Estimates, from a fitted model

Columns: ML-estimated high-frequency dielectric constant; ML-estimated formation enthalpy [eV/atom]
CdBr: 4.7, -0.80
thallium phosphide: 15, 0.00
Eu0.98Er0.02Br3: 4.3, -2.0
In8V8Se23: 10, -0.74
CoLa0.27Sb1.73Te4 [R-3m, no. 166]: 27, -0.29
RbFeSe2O8: 3.3, -1.2
Ag2In2Cd3S7: 5.6, -0.63
SrGd3PbCl15: 3.6, -2.3